# ML estimates (not first-principles results)

[ML-RPBE] intermetallic CrNiBe (space group Cmcm, #63), (111) facet: E_ads of CO (RPBE) = -1.75 eV
[ML-r2SCAN] WIr (space group Cmmm), (010) surface: ΔE_CH3* (r2SCAN) = 0.12 eV
[an ML model of the study of adsorption in HSE06+D4 (starting from r²SCAN's structures)] lanthanum cobalt arsenide (La3CoAs4) (space group C2/m, #12), (100) facet: ΔE_S* (HSE06+D4) = -1.73 eV
[ML-RPBE] silver copper oxide (Ag3CuO2) (space group R-3m, #166), (01-12) facet: adsorption energy of atomic nitrogen at the GGA-RPBE level = 2.38 eV